{"compound": "KInSiS4", "space_group": "I-4", "system": "(211) surface", "method": "ML-r2SCAN+rVV10", "surface energy [J/m²]": 0.46}
{"compound": "amorphous In51Zn38Ge11 oxide", "method": "ML-r2SCAN+rVV10", "remark": "a learned potential made the glass", "formation energy [eV/atom]": -1.71}
{"compound": "Fr2KNbTe4", "space_group": "I-42m", "system": "diffusion of interstitial K, ion charge: 2, path: the easiest", "method": "ML-r2SCAN on a learned potential's paths", "migration barrier [eV]": 0.19}
{"compound": "VPd6Sb(111) surface", "space_group": "P4/mmm", "method": "ML-r²SCAN", "surface energy [J/m²]": 1.55}
{"compound": "ZnS", "space_group": "P63mc", "system": "P atom occupying a S lattice site (P_S), Δμ at the growth limit of lowest defect ΔH_f", "method": "ML-r2SCAN with HSE06 band edges", "remark": "further charges may be stable", "formation energy with Fermi level in mid gap [eV]": 0.54}
{"compound": "Mo5Ru3Al2(211) surface", "space_group": "P4/mmm", "method": "ML-r2SCAN+rVV10", "work function [eV]": 4.43}
{"compound": "NiV5(AsO4)6", "space_group": "P1", "method": "ML-HSE06", "predicted band gap [eV]": 1.76}
{"compound": "Cu2ZnSiS4", "space_group": "Pc", "system": "Cu on the Zn site (Cu_Zn)", "method": "ML-HSE06", "remark": "further charges may be stable", "transition level above valence band (+1/0) [eV]": 0.01}
{"compound": "ScSi3N5", "space_group": "P63/mmc", "method": "ML-HSE06 with spin-orbit coupling where it matters, averaged at 300 K, over all directions", "mean hole mass in HSE06 [mₑ]": 1.08}
{"compound": "Mn2Nb(PO4)3", "space_group": "P-31m", "method": "ML-r2SCAN+U", "hole mass [m_e]": 5.4}
{"compound": "amorphous SiMgBON (31 at.% Si, 7.1 at.% Mg, 3.8 at.% B, 24.4 at.% O and 33.7 at.% N)", "method": "ML-r²SCAN", "remark": "a learned potential made the glass", "static dielectric constant": 7.5}
{"compound": "amorphous ZrHfON (28.8 at.% Zr, 9.6 at.% Hf, 30.8 at.% O and 30.8 at.% N)", "method": "ML-r2SCAN with HSE06's shift", "remark": "a learned potential made the glass; this method failed a lab check", "predicted Tauc gap [eV]": 3.00}
{"compound": "Ag2Zn3O8", "space_group": "Amm2", "system": "(101) surface, from the bulk band edges", "method": "ML-r2SCAN+U", "ionization potential [eV]": 6.23}
{"compound": "Cs2CaZnCl6", "space_group": "Fm-3m", "method": "ML-r2SCAN+rVV10", "remark": "without LO-TO splitting", "highest zone-center phonon frequency [cm⁻¹]": 290}
{"compound": "Cu2SnO3", "space_group": "P-1", "system": "Sn–Cu antisite pair, charge: 0", "method": "ML-r²SCAN", "energy to exchange two nearby atoms [eV]": 2.13}
{"compound": "amorphous Al46Mg29Ti17Si8 oxide", "method": "ML-r²SCAN", "remark": "a learned potential made the glass", "formation energy [eV/atom]": -3.06}